Values estimated by a neural network for known or invented materials:

ML-DFT (r2SCAN) gives TiMo (space group Cmmm, No. 65) a lowest plasma frequency of 5.56 eV.
ML-DFT (r2SCAN) predicts that Ta3Ge (space group I4/mmm, No. 139) has a lowest plasma frequency of 3.62 eV.
ML-DFT (r2SCAN) gives Nb6Zn7 (space group R-3m, No. 166) a lowest plasma frequency of 2.02 eV.
ML-DFT (r2SCAN) gives DyCuPb (space group P63/mmc, No. 194) a lowest plasma frequency of 2.22 eV.
ML-DFT (r2SCAN) gives Ru9Si3Se8 (space group P-62m, No. 189) a lowest plasma frequency of 1.04 eV.
ML-r2SCAN+rVV10 predicts that Y5Ag2Te10Pb6 (space group Cmce) has a lowest plasma frequency of 0.73 eV.
ML-DFT (r2SCAN) predicts that SrCrCoP2 (space group I-4m2, No. 119) has a lowest plasma frequency of 1.74 eV.
ML-DFT (r2SCAN) predicts that Tm2Cu2C3 (space group C2/m, No. 12) has a lowest plasma frequency of 2.29 eV.